Estimated by a model fitted to DFT

Task: estimate the ML-estimated HSE06 result for the nearest-neighbour configuration of interstitial Na and the Se_Si substitutional defect in 4H-SiC (remark: shallow levels aren't counted).
Answer: ε(+1/0) − E_V 3.01 eV

Q: What does ML-predicted HSE06 give for carbon substituting for beryllium paired with an extra, interstitial hydrogen atom in wurtzite BeO (remark: shallow levels aren't counted)?
A: The -1/-3 ionization level above the VBM is 7.79 eV.

Task: estimate the ML-predicted HSE06 result for Y on the Zr sublattice as a nearest neighbour of substitutional In on the Zr site in HfZrO4 [Pc] (an ordered alloy) (remark: shallow levels aren't counted).
Answer: location of ε(0/-2) above the valence band edge 1.1 eV

Q: What does surrogate HSE06 give for the first-neighbour pair formed by an extra Ni atom between lattice sites and the Cr interstitial in baddeleyite-type HfO2 (remark: shallow levels aren't counted)?
A: The transition level above valence band (+3/+2) is 2.43 eV.